{"compound": "amorphous Hf37Ta36Sc27 oxide", "method": "ML-r²SCAN+rVV10", "remark": "a learned potential made the glass", "formation energy [eV/atom]": -3.48}
{"compound": "Ir2H8P3S13", "space_group": "P31m", "method": "ML-HSE06+D3", "predicted band gap [eV]": 0.70}